Machine-learning estimates, not calculations

{"formula": "rutile tin(IV) oxide", "case": "tin vacancy defect paired with phosphorus at the tin position", "xc": "ML-predicted hybrid DFT (HSE06)", "Eb ((P_Sn–Vac_Sn)× formed from P_Sn• + Vac_Sn′, isolated defects minus complex) [eV]": 1.68}